Learned estimates of DFT results for known or invented materials.

Formula; Method; Remark; Electron barrier height [eV]
ZrN (100)/ZnF2 (110) contact; ML-r2SCAN+rVV10 with HSE06 band edges; this method failed a lab check; 0.53
Co2MnSi (111)/GaSe (0001) (P6_3/mmc) contact; ML-r2SCAN+rVV10 with HSE06 band edges; this method failed a lab check; 0.53
P42/mnm RuO2(100) on I4/mmm SnF4(001); ML-r2SCAN+rVV10 with HSE06 band edges; this method failed a lab check; 0.48
δ-NbN (100)/LiOH (001) contact; ML-r2SCAN+rVV10 with HSE06 band edges; this method failed a lab check; 1.37
Zr (10-10)/Cu2SnS3 (010) contact; ML-r2SCAN+rVV10 with HSE06 band edges; this method failed a lab check; -0.09
Sc3InN (111)/RbPrSe2 (0001) contact; ML-r2SCAN+rVV10 with HSE06 band edges; "this method failed a lab check; 4f levels left out"; 2.51
Co2Si (001)/NaF (100) contact, coincidence cell 2; ML-r2SCAN+rVV10 with HSE06 band edges; this method failed a lab check; 3.68
Ti2InN (0001)/GaF3 (10-11) contact, coincidence cell 2; ML-r2SCAN+rVV10 with HSE06 band edges; this method failed a lab check; 0.85
RuAl (100)/TlInSe2 (211) contact; ML-r2SCAN+rVV10 with HSE06 band edges; this method failed a lab check; 0.07
tetragonal MoO2 (101)/KAuO2 (011) contact, coincidence cell 2; ML-r2SCAN+rVV10 with HSE06 band edges; this method failed a lab check; 0.77
fcc Co (111)/Pd3P2S8 (0001) contact; ML-r2SCAN+rVV10 with HSE06 band edges; this method failed a lab check; 0.82
Au (110)/SrTiO3 (100) contact; ML-r2SCAN+rVV10 with HSE06 band edges; this method failed a lab check; 0.51